# Learned estimates of DFT results for real and hypothetical materials (not simulated directly)

ML-DD-RSH-CAM gives v(O) in antiperovskite K₃OBr (remark: further charges may be stable) a transition level above valence band (+1/0) of 3.4 eV.
ML-DD-RSH-CAM gives Co on Mg's site in Mg7ZnNi2O10 (P-3m1) (remark: further charges may be stable) a transition level above valence band (+1/0) of 2.3 eV.
ML-r²SCAN+rVV10 with HSE06 band edges predicts that F on Te's site in InSiTe3 (P-31m) (remark: further charges may be stable) has a transition level above valence band (+1/0) of 1.0 eV.
ML-r²SCAN+rVV10 with HSE06 band edges predicts that a Ce atom occupying an Ag lattice site in TlAgTe (Pnma) (remark: further charges may be stable) has a transition level above valence band (+1/0) of 1.0 eV.